{"compound": "BaCd on amorphous ZrO2", "method": "ML-DFT-r2SCAN", "remark": "a learned potential made the glass; this method failed a lab check", "metal gate effective work function [eV]": 3.54}
{"compound": "CsNa4KSb2", "space_group": "P-6m2", "method": "ML-r2SCAN+rVV10", "effective mass of a hole (m*h) [m_0]": 1.47}